Estimates, from a fitted model

For each compound: ML-estimated elastic stiffness constant C11 [GPa]; ML-estimated melting point [kelvins]; ML-estimated Debye temperature [K]; ML-estimated bulk modulus [GPa]
Sr2CaMgGe2O8: 150 1870 462 99
DyAl3: 130 1617 402 77
Al0.28Sc0.72N: 410 2629 847 207
Cr3Al: 240 1850 585 145
Mn0.9Ta0.1: 190 1683 415 137
LaTlCu2: 110 1145 177 67
In0.8Sb0.2: 56 429 130 39.4
NbCO3: 160 1210 429 70